Surrogate-model predictions for real and hypothetical materials (not calculations):

Calculations on Mg16ZrIn6Se3S24 in P4 with ML-HSE06 hybrid DFT yield an estimated band gap of 1.99 eV. Calculations on TlHgO5P in C2/c, no. 15 with ML-G0W0 with spin-orbit coupling yield an estimated band gap of 2.69 eV. Calculations on Bi2La2SrO2 in P42/mmc, no. 131 with ML-HSE06 hybrid DFT yield an estimated band gap of 0.00 eV. With ML-HSE06 hybrid DFT, we obtain for AlZn2AgS4 in I-4, no. 82 an estimated band gap of 3.06 eV. With ML-HSE06 hybrid DFT, we obtain for ZnSr3Si2O8 in C2/c, no. 15 an estimated band gap of 5.94 eV. With ML-HSE06 hybrid DFT, we obtain for dysprosium(III) selenide in R-3m, no. 166 (remark: 4f levels left out) an estimated band gap of 2.46 eV. Calculations on NdAcRb2S4 in P31c, no. 159 with ML-HSE06 hybrid DFT (remark: 4f levels left out) yield an estimated band gap of 3.33 eV. Calculations on In4Ba5Te4S7 in Imm2, no. 44 with ML-HSE06 hybrid DFT yield an estimated band gap of 2.15 eV.